Formula	Theory	Remark	CBO (second layer − the first layer) [eV]
Ge$_{0.96875}$Si$_{0.03125}$/Ge$_{0.65625}$Si$_{0.34375}$ heterojunction on Si$_{0.5}$Ge$_{0.5}$(110)	ML-HSE06 + SOC	this method failed a lab check	-0.04
CdSe/GaSb$_{0.125}$As$_{0.875}$ heterojunction on AlAs$_{0.55}$Sb$_{0.45}$(001)	ML-HSE06 + SOC	this method failed a lab check	0.26
AlP$_{0.9375}$As$_{0.0625}$/In$_{0.125}$Al$_{0.1875}$Ga$_{0.6875}$As heterojunction on GaAs(001)	ML-HSE06 + SOC	this method failed a lab check	0.35
InAs$_{0.125}$P$_{0.4375}$Sb$_{0.4375}$/Al$_{0.1875}$In$_{0.8125}$As heterojunction on Cd$_{0.5625}$Mg$_{0.4375}$S(001)	ML-HSE06 + SOC	this method failed a lab check	-0.15
Cd$_{0.625}$Zn$_{0.375}$Se/Cd$_{0.8125}$Mg$_{0.1875}$S$_{0.9375}$Se$_{0.0625}$ heterojunction on In$_{0.5625}$Al$_{0.4375}$As(001)	ML-HSE06 + SOC	this method failed a lab check	0.10
In$_{0.5625}$Ga$_{0.4375}$As$_{0.9375}$P$_{0.0625}$/Al$_{0.5}$In$_{0.5}$As heterojunction on InP(110)	ML-HSE06 + SOC	this method failed a lab check	0.50
Si0.5Ge0.5/Al0.375Ga0.625As on GaAs(001)	ML-HSE06 + SOC	this method failed a lab check	0.46
Ga$_{0.5625}$In$_{0.4375}$As/Ga$_{0.9375}$Al$_{0.0625}$As heterojunction on GaAs(001)	ML-HSE06 + SOC	this method failed a lab check	0.37
InAs/Al$_{0.4375}$Ga$_{0.5625}$As$_{0.4375}$Sb$_{0.5625}$ heterojunction on InAs(001)	ML-HSE06 + SOC	this method failed a lab check	0.93
Al0.625Ga0.375As0.5Sb0.5/Al0.0625Ga0.9375As0.6875Sb0.3125 on InP(001)	ML-HSE06 + SOC	this method failed a lab check	-0.63
Cd$_{0.75}$Zn$_{0.25}$Se/AlSb$_{0.9375}$As$_{0.0625}$ heterojunction on GaSb(001)	ML-HSE06 + SOC	this method failed a lab check	1.17
Ga$_{0.125}$In$_{0.875}$As/In$_{0.4375}$Ga$_{0.5625}$As$_{0.0625}$P$_{0.9375}$ heterojunction on In$_{0.8125}$Al$_{0.1875}$As(001)	ML-HSE06 + SOC	this method failed a lab check	0.55
Si$_{0.59375}$Ge$_{0.28125}$Sn$_{0.125}$/Ge$_{0.75}$Si$_{0.25}$ heterojunction on Ge(110)	ML-HSE06 + SOC	this method failed a lab check	0.16
Ga$_{0.9375}$In$_{0.0625}$Sb/Mg$_{0.6875}$Cd$_{0.3125}$Se heterojunction on Zn$_{0.125}$Cd$_{0.875}$Se(001)	ML-HSE06 + SOC	this method failed a lab check	-0.04
AlAs0.875P0.125/ZnS0.25Te0.75 on GaAs(001)	ML-HSE06 + SOC	this method failed a lab check	0.34
Ge$_{0.75}$Si$_{0.25}$/Si$_{0.6875}$Ge$_{0.1875}$Sn$_{0.125}$ heterojunction on Si$_{0.5}$Ge$_{0.5}$(001)	ML-HSE06 + SOC	this method failed a lab check	-0.23
Al0.1875Ga0.8125As/Cd0.125Mg0.875S on GaP(001)	ML-HSE06 + SOC	this method failed a lab check	-0.06
In$_{0.125}$Al$_{0.0625}$Ga$_{0.8125}$Sb/Ga$_{0.125}$In$_{0.875}$Sb heterojunction on In$_{0.3125}$Ga$_{0.6875}$Sb(001)	ML-HSE06 + SOC	this method failed a lab check	-0.09
Al$_{0.125}$Ga$_{0.875}$As$_{0.8125}$P$_{0.1875}$/In$_{0.5}$Al$_{0.0625}$Ga$_{0.4375}$P heterojunction on AlAs$_{0.8125}$P$_{0.1875}$(110)	ML-HSE06 + SOC	this method failed a lab check	0.03
Al$_{0.25}$In$_{0.75}$As/InP$_{0.8125}$As$_{0.1875}$ heterojunction on InP(001)	ML-HSE06 + SOC	this method failed a lab check	0.03
MgS0.75Se0.0625Te0.1875/AlP on In0.1875Al0.6875Ga0.125P(110)	ML-HSE06 + SOC	this method failed a lab check	-0.30
AlAs/Al$_{0.875}$In$_{0.125}$As heterojunction on Ge(001)	ML-HSE06 + SOC	this method failed a lab check	0.07
AlSb$_{0.875}$As$_{0.125}$/In$_{0.25}$Al$_{0.1875}$Ga$_{0.5625}$As$_{0.125}$Sb$_{0.875}$ heterojunction on AlSb(110)	ML-HSE06 + SOC	this method failed a lab check	-0.57
Ga$_{0.6875}$In$_{0.3125}$As/In$_{0.8125}$Ga$_{0.1875}$As$_{0.8125}$P$_{0.1875}$ heterojunction on In$_{0.5}$Al$_{0.5}$As$_{0.3125}$P$_{0.6875}$(110)	ML-HSE06 + SOC	this method failed a lab check	-0.09